Properties predicted by machine learning for materials that may not exist (not simulated directly):

* P63/mmc Hf(10-11) on P42/mnm NiF2(100): ML-r2SCAN+rVV10 (remark: this method failed a lab check) work of separation (WoS) 2.9 J m⁻²
* cubic LaMg(100) grown on cubic ScPd₃(110): ML-r2SCAN+rVV10 (remark: this method failed a lab check) work of separation (WoS) 3.6 J m⁻²
* Mn₂Ni₃MgO₈ (space group Imm2, no. 44): ML-r2SCAN+U effective mass (holes) 2.6 mₑ
* Au₂NS (space group P6₃/mmc, no. 194), (101̄0) facet: ML-r2SCAN workfunction 5.5 eV
* silver gallium disulfide (space group P4̄m2, no. 115), absolute temperature 300 K: ML-r2SCAN+rVV10 kL (no isotope scattering) 1.8 W/(m K)
* orthorhombic LaInO₃(110) grown on anti-ThCr2Si2-type Gd₂BiO₂(103): ML-r2SCAN+rVV10 (remark: this method failed a lab check) work of separation (WoS) 1.6 J m⁻²
* Ag₈BaTe₆ (space group R3̄, no. 148): ML-HSE06 estimated bandgap 0.0 eV
* amorphous Hf₀.₇₄Sr₀.₁₅La₀.₁₁O₁.₇₉₅: ML-r2SCAN+rVV10 (remark: a learned potential made the glass) elastic modulus 117 GPa